Estimated by a model fitted to DFT

| crystal | space group | case | method | energy lowering upon pairing, Se_O(+1) + Te_O(+2) → Se_O–Te_O(+3) [eV] |
|---|---|---|---|---|
| alpha-quartz SiO2 | P3221 | selenium in place of one oxygen atom next to tellurium at an oxygen site | ML-estimated HSE06 | 0.4 |